Machine-learning estimates, not calculations

Compound	Space group	System	Functional	Result
ceria (CeO2)	Fm-3m	Lu at a site normally held by Ce and substitutional Ba on the Ce site side by side	estimated HSE06	binding energy (positive if they attract) (Ba_Ce(0) + Lu_Ce(0) → Ba_Ce–Lu_Ce(0)) 0.88 eV
Y2O3	-	interstitial B atoms in the +1 charge state, bixbyite	ML-estimated HSE06	hopping barrier for long-range diffusion 1.41 eV